compound	space group	case	theory	remark	result
LaNi₄Sn₁₂ intermetallic	No. 204	-	ML-r²SCAN	-	estimated band gap 0.00 eV
nickel oxide (Ni₅O₈)	No. 181	neutral nickel monovacancy (VNi), Ni-rich regime	ML-r2SCANh	-	formation energy 4.52 eV
sodium magnesium arsenide (NaMg₄As₃)	No. 123	-	ML-r²SCAN	-	hole mass 0.80 m_e
Ba3(PO4)2	R-3m	Cl on O's site, in the growth that favours it most	ML-r2SCAN with HSE06 band edges	further charges may be stable	formation energy with Fermi level in mid gap 2.70 eV
interface of GaSb with In₀.₁₈₇₅Ga₀.₈₁₂₅As₀.₁₈₇₅Sb₀.₈₁₂₅ on a (001) InP substrate	-	-	ML-HSE06 + spin-orbit coupling	this method failed a lab check	electron barrier from the first layer into the second -0.28 eV
a-Si₀.₅₅Al₀.₂₄Y₀.₂₁O₁.₇₇₅	-	-	ML-r2SCAN+rVV10	a learned potential made the glass	density 3.11 g/cm³
La₈Re intermetallic	No. 12	(312̄) surface	ML-r²SCAN	-	surface energy 0.67 J/m²
tetragonal Pt₂Si(100) on top of cubic GaAs(100)	-	-	ML-r2SCAN+rVV10	this method failed a lab check	work of separation 2.07 J/m²
interface between Al(111) and X1 oxyorthosilicate-structured La₂SiO₅(1̄01)	-	-	ML-r2SCAN+rVV10	this method failed a lab check	work of separation 0.93 J/m²
cubic NaBr(100)/trigonal SrGeTeO₆(112̄0) interface, fit 2	-	-	ML-r2SCAN+rVV10 with HSE06 band edges	-	valence offset (film less substrate) 1.45 eV
interface of MgSe with MgS₀.₂₅Se₀.₆₈₇₅Te₀.₀₆₂₅ on a (110) GaAs substrate	-	-	ML-HSE06 + spin-orbit coupling	this method failed a lab check	electron barrier from the first layer into the second 0.00 eV
amorphous SiO2/HfO2 with an oxide layer of 50% C and 50% Gd	-	-	ML-r²SCAN	a learned potential made the glass; this method failed a lab check; the HfO2 is largely crystalline	threshold shift -0.480 V